Estimates from a network trained on simulations for real and hypothetical materials:

Compound  Symmetry  Theory  Poisson's ratio
TmIr3C2  P63/mcm  ML-DFT-r2SCAN  0.320
Ba3ZnSe4  P-43m  ML-r2SCAN+rVV10  0.359
PdIr2Sn4  R-3m  ML-DFT-r2SCAN  0.351
CuV2S4  C2/m  ML-DFT-r2SCAN  0.296
ScCa4Ir5  P4/mmm  ML-DFT-r2SCAN  0.312
HfCoSbPd  Amm2  ML-DFT-r2SCAN  0.324
NaMn16O32  Pm  ML-r2SCAN+U  0.264
Rb3ReSe5  Cmcm  ML-DFT-r2SCAN  0.275
Y2NiSn2  C2/m  ML-DFT-r2SCAN  0.274
Sr5Pt2  R3  ML-DFT-r2SCAN  0.297
Tb3Au4Ga4  Immm  ML-DFT-r2SCAN  0.310
skutterudite ThPt4Ge12  -  ML-DFT-r2SCAN  0.404
Y3IrPd2Ni3  P-62m  ML-DFT-r2SCAN  0.351
Ca3Y2Sn3  P63/mcm  ML-DFT-r2SCAN  0.213
NbFeIr6  P4/mmm  ML-DFT-r2SCAN  0.255
La3Co2SiGe3  P-31c  ML-DFT-r2SCAN  0.275